At the ML-DFT-r2SCAN level, FeGa2Ni(102) surface in P4/mmm, no. 123 shows an E_vac − EF of 4.7 eV.
At the ML-DFT-r2SCAN level, Nb2PdSc(101) surface in P4/mmm, no. 123 shows an E_vac − EF of 3.6 eV.
According to ML-DFT-r2SCAN, the (10-11) surface of Cu2ZnGe2 in P63/mmc has an E_vac − EF of 4.5 eV.
According to ML-DFT-r2SCAN, Ag2GeHgPd3(010) surface in Cmmm, no. 65 has an E_vac − EF of 4.3 eV.